Neural-network predictions for materials that may not exist

When Tl on amorphous HfSiO4 is calculated with ML-r2SCAN (remark: a learned potential made the glass; this method failed a lab check), the eWF is 4.0 eV.

When the amorphous B0.9Zn0.1O1.45–4H-SiC interface is calculated with ML-r²SCAN with hybrid band edges (remark: a learned potential made the glass; this method failed a lab check), the electron injection barrier is 2.9 eV.

We ran ML-RPBE on the In2PdRh(100) surface (space group Fm-3m) and found that its E_ads(Cl) from RPBE is -0.9 eV.

When a B vacancy defect (VB) in Sr6CaRuB6O18 (space group R-3) is calculated with ML-r²SCAN with HSE06 band edges (remark: further charges may be stable), the acceptor level (0/1-) above Ev is 1.5 eV.

When the InGaAs (In fraction 0.75)/AlAs interface (substrate: InP(001)) is calculated with ML-HSE06 + SOC (remark: this method failed a lab check), the valence band lineup (In0.75Ga0.25As measured from AlAs) is 0.5 eV.

When non-crystalline (ZrO2)0.54(HfO2)0.4(SiO2)0.06 is calculated with ML-r²SCAN+rVV10 (remark: a learned potential made the glass), the density (d) is 6.9 g cm⁻³.

We ran ML-HSE06 on the C12H12BPd8Tl(100) surface (space group P-1) (from the bulk band edges) and found that its ionization energy is 5.2 eV.

We ran ML-r2SCAN on Rh3Te2 on InAlAs2 (110) and found that its areal energy density of the interface is 0.3 J m⁻².

We ran ML-r²SCAN+rVV10 on LiBiO3 (space group Pnna) and found that its predicted E_gap is 1.2 eV.

When monolayer SnS on TaN(110) is calculated with ML-r²SCAN+rVV10 with HSE06 band edges (remark: this method failed a lab check), the φBn is 1.1 eV.

When amorphous As28Ge16Te47Se9 is calculated with an ML model of a learned potential, the mass per unit volume is 5.1 g cm⁻³.

When F-43m ZnSe (110) on top of P6_3/mmc Ti (10-10) is calculated with ML-r²SCAN+rVV10 (remark: this method failed a lab check), the work per unit area to separate the interface into two free surfaces is 2.5 J m⁻².